Surrogate-model predictions

Formula  Functional  Remark  Ideal work of separation [J m⁻²]
trinickel phosphide (110) (I-4)/lead titanate (100) (P4mm) stack  ML-r2SCAN+rVV10  this method failed a lab check: work of separation  1.2
iridium(110) (Fm-3m)/cobalt monosilicide (110) (P213) stack  ML-r2SCAN+rVV10  -  4.5
Cmc21 Bi2GeO5(100) on Pbca PdS2(001)  ML-r2SCAN+rVV10  -  0.4
HfIr3(111) (Pm-3m)/PtCoO2(0001) (R-3m) stack  ML-r2SCAN+rVV10  -  6.4
titanium aluminum carbide 312 (0001) (P63/mmc)/zirconium monosilicide (111) (Cmcm) stack  ML-r2SCAN+rVV10  -  3.7
gold(001)–molybdenum monocarbide (10−11) interface  ML-r2SCAN+rVV10  this method has passed no lab check, and failed one on pairs that react  2.9
Ru5Si3(100) (Pbam)/technetium(10-11) (P63/mmc) stack  ML-r2SCAN+rVV10  -  5.2
niobium arsenide (001) (I41md)/RbDyO2(0001) (R-3m) stack  ML-r2SCAN+rVV10  this method failed a lab check: work of separation  0.3